ML-r²SCAN predicts that Ba3NaLa2Si4Pd7 (P4/mmm) has a max. plasma freq. of 3.47 eV.
ML-r²SCAN predicts that Hf3Nb6P2CN4 (Cmcm, orthorhombic) has a max. plasma freq. of 4.15 eV.
ML-r²SCAN predicts that Ru2AlSi (P4/mmm, tetragonal) has a max. plasma freq. of 6.78 eV.
ML-r²SCAN predicts that Zr3N (Cmcm, orthorhombic) has a max. plasma freq. of 3.54 eV.
ML-r²SCAN predicts that W2FeC2 (P4/mbm) has a max. plasma freq. of 3.88 eV.
ML-r²SCAN gives Y2TaZr4Ge3 (P-4m2, tetragonal) a max. plasma freq. of 2.92 eV.
ML-r²SCAN gives Pd2Au3P (Fddd, orthorhombic) a max. plasma freq. of 4.02 eV.
ML-r²SCAN gives Sr14La3Mg35Si25 (P1, triclinic) a max. plasma freq. of 1.74 eV.
ML-r²SCAN gives Sc3Ga3CuPt2 (C2, monoclinic) a max. plasma freq. of 4.95 eV.
ML-r²SCAN gives La2OSn8 (P4/mmm, tetragonal) a max. plasma freq. of 5.06 eV.
ML-r²SCAN gives Y4Mg5In (P4/mmm, tetragonal) a max. plasma freq. of 3.23 eV.
ML-r²SCAN predicts that HfTa4Ir5 (P4/mmm) has a max. plasma freq. of 7.14 eV.
ML-r²SCAN gives LaAuZn2In (I4mm, tetragonal) a max. plasma freq. of 5.48 eV.
ML-r²SCAN gives FeZnAu2 (P4mm) a max. plasma freq. of 6.84 eV.
ML-r²SCAN gives Sr3TiBi3 (C2/m, monoclinic) a max. plasma freq. of 1.05 eV.
ML-r²SCAN gives Ba6GaCu (Pmn21, orthorhombic) a max. plasma freq. of 1.26 eV.
ML-r²SCAN predicts that Ti2CoSb3 (P-4m2, tetragonal) has a max. plasma freq. of 3.79 eV.
ML-r²SCAN predicts that Ag5Ge3N (P63/mcm) has a max. plasma freq. of 4.92 eV.
ML-r²SCAN predicts that CaLiCo (C2/m, monoclinic) has a max. plasma freq. of 3.52 eV.
ML-r²SCAN predicts that PdAl4Zn (C2/m, monoclinic) has a max. plasma freq. of 7.19 eV.
ML-r²SCAN predicts that Zn12Cu5Ni2Au5 (R-3m, rhombohedral) has a max. plasma freq. of 7.25 eV.
ML-r²SCAN predicts that Sc4AlBiP (Cmcm) has a max. plasma freq. of 2.07 eV.
ML-r²SCAN predicts that HfRu2Sn10 (Cmcm) has a max. plasma freq. of 2.47 eV.
ML-r²SCAN predicts that LaMgCu2Zn (I-4m2, tetragonal) has a max. plasma freq. of 5.67 eV.